Machine-learning estimates for possibly hypothetical materials (not first-principles results).

We ran ML-r2SCAN+rVV10 on Mg8Te7Se in P63mc and found that its lattice contribution to the thermal conductivity at 300 K (directional average, single isotope per element, r2SCAN + BTE) is 7.9 W m⁻¹ K⁻¹.

We ran ML-HSE06 on K₄Ca₂MgGe₂N₆ in C2/m and found that its predicted band-gap energy is 2.91 eV.

When amorphous Si61Er32Ta7 oxynitride with 15% N is calculated with ML-r2SCAN (remark: a learned potential made the glass), the predicted bandgap energy with band tails included is 3.46 eV.

We ran ML-r2SCAN+rVV10 on Pt2TeSe4 in C2/m and found that its shear modulus is 26.2 GPa.